Neural-network predictions for possibly hypothetical materials (not first-principles results).

At the ML-r²SCAN level, CaSi2Se5 (Fd-3m) shows a G-modulus of 12.9 GPa.

According to ML-r2SCAN+U, trigonal B8 Ge4 Mg3 O24 Zn1 (P3) has a G-modulus of 107 GPa.